Surrogate-model predictions

Formula & Functional & Remark & Work of separation [J/m²] \\
\hline
Ti(0001) on top of β-gallia-structured Al₂O₃(100) & estimated r2SCAN+rVV10 & this method failed a lab check: a work of adhesion's change between two substrates & 1.28 \\
CuAl₂(211) (I4/mcm)/Be(10-10) (P6₃/mmc) interface & estimated r2SCAN+rVV10 & - & 2.62 \\
NbP(101) (I4₁md)/GaAs(110) (F-43m) interface & estimated r2SCAN+rVV10 & this method failed a lab check: work of separation & 1.45 \\
Ti(0001) on top of Sc-terminated ScB₂(0001) & estimated r2SCAN+rVV10 & this method has passed no lab check, and failed one on pairs that react & 3.37 \\
I4/mcm Fe2B(211) on I-42d AgAlSe2(110) & estimated r2SCAN+rVV10 & this method failed a lab check: work of separation & 1.44 \\
MgCu₂(100) (Fd-3m)/Zr₃AlN(021) (Cmcm) interface & estimated r2SCAN+rVV10 & - & 2.97 \\
Pt₃Te₄(0001) (R-3m)/LaSn₃(111) (Pm-3m) interface & estimated r2SCAN+rVV10 & - & 0.92 \\
Pbca HfO2(011) on R-3c Fe2O3(01-12) & estimated r2SCAN+rVV10 & - & 2.04 \\
Zn(0001) on KCl(110) (rock salt structure) & estimated r2SCAN+rVV10 & this method failed a lab check: a work of adhesion's change between two substrates & 0.37 \\
Sb(0001) on top of TiSi(001) & estimated r2SCAN+rVV10 & this method has passed no lab check, and failed one on pairs that react & 1.02 \\
Pd₃B(110) (Pnma)/AuBr(001) (P4₂/ncm) interface & estimated r2SCAN+rVV10 & this method failed a lab check: work of separation & 0.72 \\
F-43m GaP(110) on P63/mmc LaSeF(10-10) & estimated r2SCAN+rVV10 & - & 0.57 \\